ML-r2SCAN+D3 gives a-Ge–As–Sb–S (5 at.% Ge, 25 at.% As, 6 at.% Sb and 64 at.% S) (remark: a learned potential made the glass) a ΔEf of -0.11 eV/atom.

ML-r2SCAN with HSE06 band edges gives Ca on Sn's site in CaSnO3 (R-3) (in the growth that favours it most) (remark: further charges may be stable) a formation energy for EF in the middle of the band gap of 2.75 eV.

ML-r2SCAN predicts that amorphous SiO₂/HfO₂ with a mixed-oxide dipole layer (75% La, 25% Sc) (remark: a learned potential made the glass; this method failed a lab check; the HfO2 is largely crystalline) has a shift in threshold voltage of -0.540 V.

ML-r2SCAN gives the MgLa/GaAs (100) interface an interfacial energy γ of -2.28 J/m2.